Output of a DFT surrogate for materials that may not exist

When a dilute Ag solute in Hf (P6_3/mmc, #194) is calculated with ML-r²SCAN, the ΔH_sol (elemental solute reference) is 0.45 eV. When a dilute Ge solute in Sb (R-3m, #166) is calculated with ML-r2SCAN+rVV10, the ΔH_sol (elemental solute reference) is 0.27 eV.